Estimated by a model fitted to DFT

ML-predicted r2SCAN meta-GGA predicts that diffusion of interstitial vanadium in rutile stannic oxide [No. 136] (+1 charge state) has a migration barrier of 0.94 eV. ML-predicted r2SCAN meta-GGA predicts that diffusion of interstitial iron in zinc-blende ZnTe [No. 216] (+3 charge state) has a migration barrier of 0.75 eV. ML-predicted HSE06 hybrid DFT gives La migration by the interstitial mechanism in BN [F-43m] (zinc-blende, charge +3) a migration barrier of 2.95 eV. ML-HSE06 hybrid DFT gives diffusion of interstitial lanthanum in tetragonal stannous oxide [No. 129] (+3 charge state) a migration barrier of 1.18 eV. surrogate r2SCAN meta-GGA gives diffusion of interstitial helium in zinc-blende indium(III) phosphide [No. 216] (neutral) a migration barrier of 0.8 eV. ML-HSE06 hybrid DFT gives diffusion of boron-site lithium via boron vacancies in zinc-blende boron arsenide [No. 216] (-1 charge state) a migration barrier of 3.65 eV. ML-predicted r2SCAN meta-GGA gives diffusion of interstitial silicon in zinc-blende aluminum arsenide [No. 216] (-1 charge state) a migration barrier of 0.9 eV. ML-r2SCAN meta-GGA predicts that vanadium migration by the interstitial mechanism in SiC [F-43m] (3C, charge +3) has a migration barrier of 3.01 eV. estimated r2SCAN meta-GGA predicts that diffusion of titanium-site phosphorus via titanium vacancies in hcp titanium [No. 194] has a migration barrier of 1.2 eV. ML-predicted r2SCAN meta-GGA gives diffusion of interstitial selenium in wurtzite aluminum nitride [No. 186] (neutral) a migration barrier of 1.32 eV. estimated HSE06 hybrid DFT gives diffusion of interstitial ruthenium in ordered zinc-blende InGaAs2 [No. 115] (+2 charge state) a migration barrier of 0.97 eV. ML-estimated HSE06 hybrid DFT predicts that diffusion of interstitial rhenium in orthorhombic yttrium trifluoride [No. 62] (+2 charge state) has a migration barrier of 1.93 eV.